| compound | space group | case | theory | remark | result |
|---|---|---|---|---|---|
| Bi2 O7 Si2 | C2/m, monoclinic | interstitial H | an ML model of the study of a defect (r²SCAN, against HSE06's band edges) | further charges may be stable | energy of formation of the defect with the Fermi energy at the gap centre, in the growth limit that favours it 0.4 eV |
| P4mm BaTiO3(100) on I-42m Cu2CdSnS4(001) | - | - | ML-r²SCAN+rVV10 with HSE06 band edges | - | VBM of BaTiO₃ relative to Cu₂CdSnS₄ -1.4 eV |